Estimates, from a fitted model

# ML-estimated v_T [m/s]; ML-estimated atomic volume [Å³]; ML-estimated room-temperature thermal conductivity [W/(m K)]; ML-estimated shear modulus [gigapascals]
HfOsSb: 2279, 19.44, 10.0, 71
Br3 La1 O9: 1987, 15.74, 1.46, 18.0
hexagonal Co5 Ni1 [P$\bar{6}$2m, #189]: 3068, 11.01, 112, 80
Au1 Sc5 Ti4: 2631, 20.6, 13.7, 34.3
Ag8 Ca19 S7: 2426, 27.3, 31.3, 18.9
Al5 S12 Y3: 3476, 20.5, 2.65, 38.0
ZrNb2: 1743, 19.80, 16.2, 24.1
PbHf$_{0.6}$Ti$_{0.4}$Fe$_{0.009}$O$_3$: 2290, 13.51, 1.56, 46.6
Ba1 Ge1 H4 O6: 2452, 11.29, 1.58, 23.0
Cr$_{0.8}$Te$_3$Ga$_{0.2}$Ge: 1679, 27.9, 1.20, 17.5
Eu4SiO4: 2583, 17.79, 1.53, 47.5
F: 1382, 15.15, 2.33, 3.52
LuNi$_{0.9}$Fe$_{0.1}$Pt: 2108, 16.49, 9.2, 63
Ag1 Fe1 Ge1 S2 Se2: 1821, 22.4, 0.90, 15.9
V2GaP: 3707, 13.99, 19.8, 85
Al1 Si1 Ti2: 4374, 15.57, 26.4, 78
Al1 Fe2 Mo1: 3544, 12.62, 19.4, 95
NaK2I3 [R-3]: 1414, 40.3, 1.07, 6.7
Ti$_{0.44}$Ta$_{0.56}$B$_2$: 5276, 8.68, 88, 251
Li1 N2 Rh1 Sr1: 3021, 14.12, 4.33, 48.4
CsK8GdGa3P7: 2063, 30.0, 1.01, 12.4
Sr2SnGeP4: 2470, 24.9, 2.70, 24.5
Bi1 Cu1 Nb1 O1: 1821, 17.03, 8.0, 30.2
Ba2 P2 Zn1: 2256, 28.9, 1.28, 22.8